Estimates, from a fitted model

# ML-estimated H_V [gigapascals]; ML-estimated shear modulus [GPa]; ML-estimated bulk modulus [GPa]; ML-estimated formation enthalpy [eV/atom]; ML-estimated volume per atom [Å^3]
VPbS is 2.01, 27, 59, -0.65, 20.0
Bi4In3Cs3Se12 is 0.99, 12, 20.7, -0.70, 32.7
Zr0.9Cr2.1 is 7.7, 51, 135, -0.02, 15.28
hexagonal Re0.95Os0.05 (P6_3/mmc, no. 194) is 6.4, 180, 376, -0.06, 14.64
Nb2Ge2O is 7.0, 70, 146, -1.06, 15.49
Nb0.3P0.7N0.927 is 15.5, 100, 131, -0.54, 11.83
Hf0.8Dy0.2C2 is 14.6, 100, 190, -0.46, 11.49
Ti0.74V0.26C is 32.9, 200, 255, -0.87, 10.07
CuDyCaS3 is 2.89, 34, 65, -1.89, 20.7
Hf1.34Ni2Sn1.66 is 7.1, 68, 143, -0.56, 16.84
Ta0.96Re0.04 is 2.31, 76, 208, -0.04, 17.95
hexagonal Hf4Pr2Ca6O17 (P6_3/mmc, no. 194) is 8.9, 75, 136, -3.65, 13.87
K5Al2.97Ga0.03F14 is 1.26, 18, 30.3, -3.60, 14.79
Co0.44Rh0.56 is 1.63, 110, 225, 0.00, 12.77
Al0.9Ga2.1Ni2 is 9.9, 74, 135, -0.49, 13.69
NiCoCrZnMn is 3.50, 67, 131, -0.13, 12.63